README: all listed values are machine-learned estimates of what the stated method would give and should not be cited as calculations or measurements. Some random noise has been added.

Within ML-estimated HSE06, the defect-pair binding energy for the Mo vacancy directly beside B at a site normally held by Mo in MoS2 (P63/mmc) (remark: all defects neutral) comes to 1.4 eV.
In this work, the defect binding energy (pair and separate parts all uncharged, positive means bound) for the nearest-neighbour pair of substitutional Ta on the Mo site and one O atom in an interstitial position in bulk 2H-MoS2 at the ML-estimated HSE06 level is 0.1 eV.
The ML-estimated HSE06 number for the defect-pair binding energy of Na substituting for In directly beside the Hf interstitial in In0.5Ga0.5As, with In and Ga in alternate (001) planes (the real alloy is mostly random) (remark: all defects neutral) is about 2.33 eV.
The binding energy (neutral pair relative to its separate neutral parts, positive if bound) obtained with ML-estimated HSE06 for Ta on the B sublattice adjacent to a single Li interstitial in cubic BN is about 0.1 eV.
For the first-neighbour pair formed by substitutional Co on the Hf site and substitutional H on the O site in monoclinic HfO2, the ML-estimated HSE06 binding energy (drop in energy from two distant neutral defects to one neutral pair) is 1.2 eV.
Modelling the first-neighbour pair formed by an extra Ti atom between lattice sites and an extra Fe atom between lattice sites in anatase TiO2 (remark: all defects neutral) with ML-estimated HSE06, one finds that the pair binding energy is about 0.00 eV.
In ML-estimated HSE06, the defect-defect binding energy associated with the 1NN complex of one Na atom in place of a host W atom with the Bi-on-S substitution in monolayer WS2 (remark: all defects neutral) is about 1.10 eV.
Within the ML-estimated HSE06 approximation, the pair dissociation energy (energy needed to split the neutral pair into isolated neutral defects) for Co at an interstitial site immediately neighbouring Cr at an interstitial site in GeO2 (P3121) takes the value about 1.9 eV.
For a system consisting of a single Al interstitial paired with Ca substituting for Ce at nearest-neighbour distance in CeO2 (remark: all defects neutral), the ML-estimated HSE06 pair binding energy is 3.8 eV.
Result for the nearest-neighbour pair of a single Sb atom replacing In and an interstitial H atom in bixbyite In2O3, ML-estimated HSE06 level, pair stabilization energy (energy saved by combining two neutral defects into a neutral complex): -0.5 eV.
The ML-estimated HSE06 prediction for the neutral binding energy (referenced to the two isolated neutral defects, positive if pairing is favoured) of the S monovacancy and Mo occupying one Zn site side by side in ZnS is 1.69 eV.
The table lists the ML-estimated HSE06 defect-pair binding energy (all species neutral, positive for attraction) for Si on the Mo sublattice adjacent to Ba substituting for Mo in monolayer MoS2 as 2.1 eV.
We consider S occupying one Sb site next to the Re-on-Ga substitution in GaSb, for which the ML-estimated HSE06 pair binding strength (energy by which the neutral pair lies below its separate neutral constituents) is about 0.73 eV.
In ML-estimated HSE06, the binding energy (separated minus paired, all defects neutral) associated with the nearest-neighbour configuration of one Al atom in place of a host Ca atom and Cr substituting for Ca in fluorite CaF2 is 0.6 eV.
Within ML-estimated HSE06, the defect-defect binding energy for a single Ti interstitial immediately neighbouring Cl substituting for Sb in zinc-blende GaSb (remark: all defects neutral) comes to 0.78 eV.
Density functional theory with ML-estimated HSE06 puts the neutral-pair binding energy (positive when the pair is more stable than its separate neutral parts) for HfSiO4 (I41/amd) containing Sn substituting for Si and C at an interstitial site as nearest neighbours at 1.2 eV.
The ML-estimated HSE06 functional places the binding energy (drop in energy from two distant neutral defects to one neutral pair) for Cu on the W sublattice immediately neighbouring the Zr_W substitutional defect in bulk 2H-WSe2 at 0.6 eV.
